Predictions of a model fitted to DFT for known or invented materials (not first-principles results).

With ML-r²SCAN, we obtain for Rb2Ga3AgP2O11 (P-1) a static ε_r of 7.

Calculations on amorphous In2O3-SiO2-SnO2 (molar ratio 32.5:41.1:26.5) with ML-r2SCAN with HSE06's shift (remark: a learned potential made the glass; this method failed a lab check) yield an estimated E_g (Tauc) of 3.0 eV.